Learned estimates of DFT results for possibly hypothetical materials:

P63/mmc La(0001) on Pm-3m K3AuO(110)
functional: ML-r²SCAN+rVV10 with HSE06 band edges
remark: this method failed a lab check
electron barrier: 0.00 eV